These calculated values have been blurred a little, so none is exact.

Method: approximate r²SCAN; property: segregation energy (from the interior of Si); structure: a substitutional Se impurity (Ge or Si site) at the Ge-on-Si(111) interface (1.95×10¹⁴ cm⁻²); value: about 0.1 eV.
This section concerns the $\mathrm{La_{Hf}}$–$\mathrm{Sr_{Hf}}$ pair in monoclinic ordered Hf$_{0.5}$Zr$_{0.5}$O$_{2}$ (#7, ordered alloy phase) (remark: the host may rearrange around La_Hf–Sr_Hf(-1)), whose transition level above valence band (0/-1) in approximate PBE0 is 1.2 eV.
As for InAs on GaSb(001) with H incorporated interstitially at the interface (1.33×10¹⁴ cm⁻²), the energy relative to the main interface site (as an interstitial, in the interior of GaSb) with approximate r²SCAN comes out at 0.1 eV.
In approximate HSE06 + SOC, the shift of the electron barrier associated with Al_Si in the film at the a-Ti$_{0.50}$Si$_{0.50}$/Si interface (sample 9, site 5, neighbors: 7 Ti, 1 Si) is about -0.10 eV.
Going by approximate r2SCAN+rVV10 with HSE06 band edges, the hole barrier for BaMoO$_{4}$(101) covered by hexagonal NbN(10$\bar{1}$1) (remark: this method failed a lab check: a barrier's change between two metals on one substrate) should be about 4.5 eV.
For the metastable transition level below conduction band (+2/+1) of the $\mathrm{N_{O}}$–$\mathrm{H_{i}}$ pair in θ-Al$_{2}$O$_{3}$, approximate HSE yields about 5.50 eV.
With the approximate r²SCAN functional, the unrelaxed work of separation for crystalline V$_{3}$AlN$_{4}$ in contact with a-Al$_{2}$O$_{3}$, with 4.5 interfacial O atoms per nm² (remark: a learned potential made the glass) works out to 3.90 J/m².
